Estimates from a network trained on simulations for possibly hypothetical materials (not simulated directly):

We ran ML-r2SCAN+rVV10 with HSE06 band edges on tetragonal Cu2CdSiTe4(001) on tetragonal CsAgO(110) and found that its valence band lineup (Cu2CdSiTe4 measured from CsAgO) is 1.17 eV.
When Ba3CaBi2O9 (Pm, #6) (T = 300 K) is calculated with ML-r2SCAN, the isotopically pure lattice thermal conductivity is 1.24 W/(m·K).
We ran ML-HSE06 on As on Se's site in ZrSe3 (P21/m) (remark: further charges may be stable) and found that its (+1/0) level relative to the valence band maximum is 0.14 eV.
We ran ML-HSE06 with spin-orbit coupling where it matters, averaged at 300 K, over all directions on MgZn2Te2O (Cmc21) and found that its average hole effective mass (HSE06) is 0.60 m0.
When Ca2MnIn2VO8 (Pc, #7) is calculated with ML-r2SCAN+U, the elastic shear modulus is 61 GPa.
When Sr4ZrAg5 (P6_3/mmc, #194) is calculated with ML-r2SCAN, the estimated bandgap energy is 0.00 eV.
When CrV3(PO4)6 (R3, #146) is calculated with ML-r2SCAN+U, the ΔEf is -2.36 eV per atom.
We ran ML-r2SCAN+rVV10 on a film of tetragonal LaOBr(001) on hexagonal Ru(10-10) (remark: this method failed a lab check) and found that its work of interfacial separation is 0.88 J m-2.
We ran ML-r2SCAN+U and HSE06 on PbSi2O6 (P-31m, #162) and found that its static εr is 13.0.
When amorphous 85.6HfO2-11.3ZrO2-3.1Y2O3 (mol%) is calculated with ML-r2SCAN+rVV10 (remark: a learned potential made the glass), the energy of formation from the elements is -3.74 eV per atom.
When substitutional Be on the B site (BeB) in Si8BC6N (P-42m, #111) is calculated with ML-HSE06 (remark: further charges may be stable), the (0/-1) level relative to the valence band maximum is 0.16 eV.
We ran ML-r2SCAN+U on IrV7O16 (Cmmm, #65) (remark: without LO-TO splitting) and found that its top zone-centre optical mode is 772 cm⁻¹.
We ran ML-r2SCAN+rVV10 on a film of cubic MgAl2O4(100) on orthorhombic NiSi(001) (remark: this method failed a lab check) and found that its work of interfacial separation is 2.38 J m-2.
We ran ML-r2SCAN on amorphous 61SiO2-39SrO (mol%) (remark: a learned potential made the glass) and found that its form. energy is -3.10 eV per atom.
When Pnma TlAgTe(001) on P42/mnm Bi2MgO6(100) is calculated with ML-r2SCAN+rVV10 with HSE06 band edges, the valence band lineup (TlAgTe measured from Bi2MgO6) is 1.73 eV.
We ran ML-r2SCAN+rVV10 with HSE06 band edges on Pt(111) on ScN(001) (rock salt structure) and found that its n-type SBH is 0.15 eV.
When HfGa2Ni4O9 (P3, #143) is calculated with ML-r2SCAN+U, the ΔEf is -1.97 eV per atom.
When ordered Ca2In1.5Ga2.5AgAu4 (R-3m, #166) is calculated with ML-r2SCAN, the ΔEf is -0.50 eV per atom.
When a film of β-MoTe2(001) on L21 Co2FeAl(110) is calculated with ML-r2SCAN+rVV10 (remark: this method failed a lab check), the work of interfacial separation is 1.36 J m-2.
When the Ni2GaZr (110) surface (Fm-3m, #225) is calculated with ML-RPBE, the CO adsorption energy (RPBE) is -1.82 eV.
When SnIr2O6 (Cmmm, #65) is calculated with ML-r2SCAN, the B0 is 251 GPa.
When amorphous 57.5In2O3-29.9SnO2-12.6SiO2 (mol%) is calculated with ML-r2SCAN+rVV10 (remark: a learned potential made the glass), the gravimetric density is 6.50 g/cm³.
We ran ML-HSE06 on CaSm2Ge2 (P4/mbm, #127) (remark: 4f levels left out) and found that its estimated bandgap energy is 0.00 eV.
We ran ML-HSE06 on the CdGa2SiAs4 (001) surface (I-42m, #121) (from the bulk band edges) and found that its IP is 5.09 eV.
We ran ML-r2SCAN on Nb4Ta3Ge (P31m, #157) and found that its B0 is 187 GPa.
We ran ML-r2SCAN on the (101) surface of MoGe2 (Pnma) and found that its E_surf is 1.75 J m-2.
When the (10-17) surface of Ti4C3P (R-3m) is calculated with an ML model of the study of adsorption in HSE06 (starting from r2SCAN+rVV10's structures), the HSE06 ΔE_ads(O) is -0.37 eV.
When a film of cubic Sc3InN(100) on cubic CsPbBr3(100) is calculated with ML-r2SCAN+rVV10 (remark: this method failed a lab check), the work of interfacial separation is 1.37 J m-2.
We ran ML-r2SCAN+U on NaSH·H2O (C2/m, #12) and found that its static εr is 5.41.
When the ordered Ba0.875Sr0.125CuBr4 (120) surface (P2, #3) (from the bulk band edges) is calculated with ML-r2SCAN, the IP is 6.36 eV.
We ran an ML model of a dielectric-dependent hybrid+SOC on Sr0.5Ca0.5Hf0.75Sn0.25O3/LaScxY1−xO3 (x = 0.25), strained to LaInO3 (001) (remark: this method failed a lab check) and found that its conduction band lineup (LaSc0.25Y0.75O3 measured from Sr0.5Ca0.5Hf0.75Sn0.25O3) is 0.80 eV.
We ran ML-r2SCAN+U+rVV10 on Rb6Cr10Ge4BC2O24 (P-1) and found that its B0 is 62 GPa.